Task: estimate the ML-r²SCAN+U+rVV10 result for VOI [No. 59].
Answer: mean electron mass 3.3 m_e

Task: estimate the ML-r²SCAN result for Cs3RbTe2O8 [P-3m1].
Answer: mean electron mass 0.58 m_e

Task: estimate the ML-r²SCAN+rVV10 result for InTlNa₂Se₄ [No. 82].
Answer: mean electron mass 0.235 m_e

Q: What does ML-r²SCAN give for Na₃BW₃O₁₂ [No. 173]?
A: The mean electron mass is 3.6 m_e.

Q: What does ML-r²SCAN+U+rVV10 give for CaSnRb₂Cl₆ [No. 225]?
A: The mean electron mass is 0.73 m_e.

Q: What does ML-r²SCAN, without spin-orbit coupling, over all directions give for ScYO₃ [No. 128]?
A: The mean electron mass is 0.97 m_e.

Q: What does ML-r²SCAN+rVV10 give for TaRb₅O₄F₂ [No. 38]?
A: The mean electron mass is 0.55 m_e.

Q: What does ML-r²SCAN give for SbB₃S₆ [No. 146]?
A: The mean electron mass is 0.83 m_e.

Q: What does ML-r²SCAN+U give for Sr2Sc2Mn3VO12 [I-4m2]?
A: The mean electron mass is 1.49 m_e.

Q: What does ML-r²SCAN give for BiY₃Li₃KSe₈ [No. 8]?
A: The mean electron mass is 0.74 m_e.

Q: What does ML-r²SCAN give for MoAlAcO₆ [No. 149]?
A: The mean electron mass is 1.42 m_e.

Task: estimate the ML-r²SCAN result for Mg5Re2H12 [R-3m].
Answer: mean electron mass 0.93 m_e

Q: What does ML-r²SCAN+rVV10 give for NbCs₅O₄Cl₂ [No. 38]?
A: The mean electron mass is 0.58 m_e.

Task: estimate the ML-r²SCAN+rVV10 result for Ca₂RbCl₅ [No. 63].
Answer: mean electron mass 0.61 m_e

Q: What does ML-r²SCAN, without spin-orbit coupling, over all directions give for NbTa₂O₈ [No. 2]?
A: The mean electron mass is 1.72 m_e.

Task: estimate the ML-r²SCAN+rVV10 result for HgRb₃Cl₅ [No. 140].
Answer: mean electron mass 0.72 m_e

Q: What does ML-r²SCAN give for WGdBaRbO₆ [No. 216]?
A: The mean electron mass is 0.69 m_e.

Task: estimate the ML-r²SCAN+rVV10 result for MgSiSb2 [I-42d].
Answer: mean electron mass 0.34 m_e

Task: estimate the ML-r²SCAN result for PbK₂RbF₈ [No. 10].
Answer: mean electron mass 12.6 m_e

Q: What does ML-r²SCAN, without spin-orbit coupling, over all directions give for Mg2Be2Te3S [P31]?
A: The mean electron mass is 0.43 m_e.

Q: What does ML-r²SCAN+rVV10 give for Bi₂Se₂Te [No. 71]?
A: The mean electron mass is 0.141 m_e.

Q: What does ML-r²SCAN+U give for In₄Cr₇Al₈O₂₉ [No. 12]?
A: The mean electron mass is 6.2 m_e.

Q: What does ML-r²SCAN give for K2Eu3Sc3O10 [C2/c]?
A: The mean electron mass is 21.9 m_e.

Task: estimate the ML-r²SCAN+rVV10 result for C4Zn12BKO12Ca [P1].
Answer: mean electron mass 0.55 m_e

Task: estimate the ML-HSE06 with spin-orbit coupling where it matters, over all directions result for Zr₃Mg₂SrN₆ [No. 156] (carriers: electrons).
Answer: mean electron mass 0.61 m_e

Task: estimate the ML-r²SCAN+rVV10 result for GaAuTe2 [P-421m].
Answer: mean electron mass 0.30 m_e

Task: estimate the ML-r²SCAN+rVV10 result for YLaNa₂Te₄ [No. 10].
Answer: mean electron mass 0.52 m_e

Task: estimate the ML-r²SCAN result for RhInBi₂O₆ [No. 14].
Answer: mean electron mass 0.99 m_e

Q: What does ML-r²SCAN+rVV10 give for MnCaI₄ [No. 12]?
A: The mean electron mass is 0.98 m_e.

Task: estimate the ML-r²SCAN result for YTeF [No. 129].
Answer: mean electron mass 0.45 m_e

Task: estimate the ML-r²SCAN+rVV10 result for C₁₂H₁₀Cl₂CuN₂O₅ [No. 2].
Answer: mean electron mass 15.9 m_e

Task: estimate the ML-r²SCAN result for ScIn₂K₃O₆ [No. 2].
Answer: mean electron mass 0.42 m_e